Learned estimates of DFT results for known or invented materials

With ML-r2SCAN+rVV10, we obtain for Sc2InSe (R-3m) a plasma frequency of 3.63 eV.
With ML-r2SCAN+U, we obtain for Cu8Al15SbO32 (C2/m) a plasma frequency of 0.62 eV.
With ML-r2SCAN, we obtain for O4RhAu3 (No. 25) a plasma frequency of 2.43 eV.
Calculations on intermetallic Pt3Ni4Rh4 (No. 71) with ML-r2SCAN yield a plasma frequency of 5.15 eV.
Calculations on Y4CGe (No. 15) with ML-r2SCAN yield a plasma frequency of 1.74 eV.
With ML-r2SCAN, we obtain for HfZrCuO (F-43m) a plasma frequency of 4.12 eV.
Calculations on the strontium rhodium phosphide Sr8Rh2P (No. 12) with ML-r2SCAN yield a plasma frequency of 1.86 eV.
Calculations on intermetallic Tb2Th2CuRu3 (No. 125) with ML-r2SCAN yield a plasma frequency of 3.55 eV.
Calculations on the erbium iridium silicide ErIrSi (No. 62) with ML-r2SCAN yield a plasma frequency of 2.67 eV.
With ML-r2SCAN, we obtain for ordered Hf0.2Zr0.8Co (No. 123) a plasma frequency of 4.05 eV.
With ML-r2SCAN, we obtain for the gallium palladium platinum selenide Ga3Pd2Pt4Se18 (No. 6) a plasma frequency of 1.55 eV.
With ML-r2SCAN, we obtain for WOs3NbHf2Sm (No. 65) a plasma frequency of 3.73 eV.
Calculations on intermetallic Sc16MnAl47 (No. 16) with ML-r2SCAN yield a plasma frequency of 3.14 eV.
With ML-r2SCAN, we obtain for intermetallic ThZn12Fe3Ir5 (No. 4) a plasma frequency of 2.33 eV.
With ML-r2SCAN, we obtain for Rh2Pt2IrMo3Co3Hf (No. 5) a plasma frequency of 2.79 eV.
With ML-r2SCAN, we obtain for intermetallic ZrNi4Rh3 (No. 51) a plasma frequency of 3.56 eV.